According to ML-r2SCAN, NaZnAs (Pnma) has an average volume per atom of 20 Å³ per atom.
According to ML-r²SCAN+U, Na2Mn2(P2O7)F2 (Pbcn) has a Weiss constant θ of -24 K.
According to ML-r²SCAN+rVV10, RbKSn2I6 (R3) has an electron effective mass in the ab plane of 0.7 m_e.
At the ML-r²SCAN with HSE06 band edges level, the RuZn3/3C-SiC(100) interface (remark: this method failed a lab check) shows a hole Schottky barrier of 1.7 eV.